Machine-learning estimates, not calculations

bixbyite indium sesquioxide, Si_{In}-Fe_{i} associate by ML-estimated HSE06 (remark: shallow levels aren't counted) → ε(3+/2+) − Ev 1.77 eV